Estimates, from a fitted model

# ML-estimated formation enthalpy [eV/atom]; ML-estimated bulk modulus K [GPa]; ML-estimated melting temperature T_m [K]; ML-estimated Debye θ [K]
CeAs2Pd is -1.04 91 1600 266
trigonal Er₂SSe₂ [P3̄m1, #164] is -2.22 64 1900 243
As₄F₁₃K is -2.33 13.8 420 213
Zn₁₃Zr is -0.17 89 1000 346
CuErIr₄ is -0.37 225 2000 267
NaCdN [F-43m] is 0.00 76 1100 349
As2Se is -0.09 34.5 750 228
Ge₅Mo₆ is -0.19 191 1900 457
Na2TeH15Cl3O22 is -0.81 20.2 420 310
ErO₃Sc is -3.94 177 2400 512
FTeTl₃ is -0.82 28.6 750 115
V3P is -0.70 204 2000 546
RbPdBr3 is -1.11 15.9 720 133
MgGa9Co3 [R32] is -0.27 102 1100 363
magnesium selenate is -1.67 62 1200 482
B₆Mn is -0.21 227 2100 1155
Si3P4 is -0.23 69 1400 494
Nd₇O₁₂Y is -3.75 137 2400 386
GaCu3 is -0.13 129 1100 317
BrLiO₃ is -0.74 30.4 570 322
Ba₂S is -1.63 20.9 1500 149
orthorhombic LiNSr [Pnma, #62] is -0.60 60 1200 370
TiGa is -0.48 116 1700 452
OsN8 is 0.67 21.4 510 244
Ho₇Pt₃ is -0.92 73 1700 179
Bi₂Eu is -0.75 42.9 1100 140
F₂Hf is -3.06 101 1500 313
GaSi3 is 0.02 81 910 452
Ge₃Ir₃NaNb₃ is -0.54 162 1900 287
Ce6Hf2B5 is -0.44 69 1500 251
Mo₃Sc₅ is -0.07 95 1600 293
Ni₄Ru is 0.03 217 1600 443